Learned estimates of DFT results for known or invented materials.

1. Ca2N in bilayer form: ML-r2SCAN+rVV10 (remark: this method failed a lab check) work of separation 0.504 J/m^2
2. OsTi gate electrode on ZrO2: ML-DFT-r2SCAN (remark: a learned potential made the glass; this method failed a lab check) metal gate effective work function 3.90 eV
3. monoclinic Cs2RbAs2 (C2/c): ML-DFT-r2SCAN Drude plasma frequency 0.81 eV
4. HfNi2Si2/AlAs (001) contact: ML-r2SCAN with HSE06 band edges (remark: this method failed a lab check) Schottky barrier height for electrons 0.97 eV
5. triclinic Mg8Mn2Al3Ru3 (P1): ML-DFT-r2SCAN predicted band gap 0.00 eV
6. TiPt3/CdS (10-10) contact: ML-DFT-r2SCAN specific interface energy γi 1.03 J/m^2
7. orthorhombic K6Ca4Ce3TiF30 (C222): ML-DFT-r2SCAN electronic contribution to the dielectric constant 2.24
8. monoclinic Ca2P2O7 (C2/m): ML-DFT-r2SCAN (remark: without LO-TO splitting) top zone-centre optical mode 1173 cm-1
9. Sc2FeSn2 (C2/m), (130) surface: ML-RPBE H adsorption energy (RPBE) -0.63 eV
10. cubic Sr3PbSe3S (Pm-3m), lead vacancy: ML-DD-RSH-CAM (remark: further charges may be stable) (+/0) donor level above the valence band 0.01 eV
11. orthorhombic ThZn2Ge (Amm2): ML-DFT-r2SCAN predicted band gap 0.00 eV
12. amorphous Zr49Al32Ga12Ti7 oxide: ML-r2SCAN+rVV10 (remark: a learned potential made the glass) Young's modulus 139 GPa
13. Ga0.8125Al0.1875As/Ge on a (001) In0.05Ga0.95As substrate: ML-HSE06 + SOC (remark: this method failed a lab check) valence band offset (Al0.1875Ga0.8125As relative to Ge) -0.68 eV
14. amorphous Nb95Ca5 oxide: ML-DFT-r2SCAN (remark: a learned potential made the glass) ε(0) 23.8
15. cubic EuS (Fm-3m), interstitial europium diffusion, ion charge: 2, path: the easiest: ML-r2SCAN+rVV10 on a learned potential's paths activation energy for migration 1.32 eV
16. GaN channel with a Hf2Sr2O9 dielectric: ML-r2SCAN with hybrid band edges (remark: a learned potential made the glass; this method failed a lab check) conduction band offset (CBO, Hf2Sr2O9 minus GaN) 2.09 eV
17. hexagonal HfZr2 (P63/mmc): ML-DFT-r2SCAN (remark: without LO-TO splitting) top zone-centre optical mode 185 cm-1
18. crystalline AgPtC2 gate electrode on HfO2, interfacial oxygen 4.5 nm⁻²: ML-DFT-r2SCAN (remark: a learned potential made the glass) unrelaxed work of separation 2.79 J/m^2
19. amorphous P48In21Al17Si14 oxide: ML-DFT-r2SCAN (remark: a learned potential made the glass) ε(0) 6.23
20. PbTiO3/NaNbO3 on SrTiO3(001): an ML model of a dielectric-dependent hybrid + SOC (remark: this method failed a lab check) conduction band offset (NaNbO3 relative to PbTiO3) -0.19 eV
21. film of Ni3P (110) on WSe2 (0001): ML-r2SCAN+rVV10 (remark: this method failed a lab check) work of separation 0.72 J/m^2
22. alpha-W, dilute As impurity: ML-DFT-r2SCAN E_sol relative to the pure solute element 1.93 eV
23. orthorhombic La(NH3)Br3 (Pbcn): ML-r2SCAN and r2SCAN+rVV10 electronic contribution to the dielectric constant 3.38
24. KRbMo2O6 (P4/mmm): ML-DFT-HSE06 predicted band gap 0.00 eV